Moreover, Ba3BiAs (#221) has an ML-estimated fundamental gap of 0.9 eV.
Moreover, Hf0.06Sn0.94I4 has an ML-estimated fundamental gap of 2.1 eV.
Moreover, Zn3Ga3N5 has an ML-estimated fundamental gap of 2.4 eV.
Moreover, Sr3Al10Te18 has an ML-estimated fundamental gap of 1.9 eV.
Moreover, Ca2ScNbPtO8 has an ML-estimated fundamental gap of 2.8 eV.
Moreover, Al0.1Ga0.86As0.9P0.14 has an ML-estimated fundamental gap of 1.9 eV.
Moreover, Cs2KAsO4 has an ML-estimated fundamental gap of 5.4 eV.
Moreover, GdMn0.9Ir0.1O3 has an ML-estimated fundamental gap of 0.74 eV.
Moreover, Y2MgTe4 has an ML-estimated fundamental gap of 1.7 eV.
Moreover, Al1.8Fe0.2O3 has an ML-estimated fundamental gap of 4.1 eV.
Moreover, Cu(BiO3)2 has an ML-estimated fundamental gap of 1.2 eV.
Moreover, PrMn4BO17 has an ML-estimated fundamental gap of 2.8 eV.
Moreover, CuYb(PSe3)2 has an ML-estimated fundamental gap of 1.2 eV.
Moreover, Tl3IrI6 has an ML-estimated fundamental gap of 1.3 eV.
Moreover, S3H2O10 has an ML-estimated fundamental gap of 9.1 eV.
Moreover, MgZr2(PO5)2 (#14) has an ML-estimated fundamental gap of 5.9 eV.